ML-RPBE predicts that the (100) surface of HoRh4B4 [P42/nmc] has an adsorption energy of H by RPBE of -0.4 eV.

ML-r²SCAN predicts that hexagonal Sc3Pu (10-10) [P63/mmc] has an adsorption energy of H by r2SCAN of -1.1 eV.

ML-RPBE predicts that the (112) surface of MnNi2ZnN [P4/mmm] has an adsorption energy of HCOO by RPBE of -1.4 eV.

an ML model of the study of adsorption in HSE06 (starting from r2SCAN's structures) predicts that tetragonal ScAu2 (105) [I4/mmm] has an adsorption energy of OH by HSE06 of -1.3 eV.

ML-r²SCAN predicts that the (10-12) surface of Mg3Pt [P63/mmc] has an adsorption energy of CO by r2SCAN of -1.0 eV.

an ML model of the study of adsorption in HSE06+D4 (starting from r2SCAN's structures) gives triclinic In33Ag7 (001) [P1] an adsorption energy of S by HSE06+D4 of -0.6 eV.

ML-r²SCAN gives the (11-20) surface of TiCu6Zn5 [R3c] an adsorption energy of H by r2SCAN of -0.6 eV.

ML-RPBE gives monoclinic Zn3ReGeSi3 (100) [P21] an adsorption energy of C by RPBE of 3.1 eV.

ML-RPBE gives the (010) surface of Ag2CdGeTe3S [Cm] an adsorption energy of OH by RPBE of 0.6 eV.

ML-r²SCAN gives the (102) surface of NbNiB [Pmmn] an adsorption energy of CH3 by r2SCAN of -0.3 eV.

an ML model of the study of adsorption in HSE06+D4 (starting from r2SCAN's structures) predicts that the (010) surface of Ni5Al2Ge [Cmmm] has an adsorption energy of O by HSE06+D4 of 0.5 eV.

ML-RPBE gives orthorhombic RuC2 (011) [Pnnm] an adsorption energy of N by RPBE of 0.4 eV.

ML-r²SCAN gives orthorhombic LaSr2GeN (112) [Cmcm] an adsorption energy of F by r2SCAN of -3.1 eV.

ML-RPBE gives hexagonal ZrZnSi (11-21) [P-62m] an adsorption energy of N by RPBE of -1.3 eV.

ML-RPBE gives the (0001) surface of CaCdSn2O6 [R-3] an adsorption energy of N by RPBE of 3.5 eV.

ML-r²SCAN gives hexagonal Ti2Sn2N (10-10) [P63/mmc] an adsorption energy of F by r2SCAN of -1.9 eV.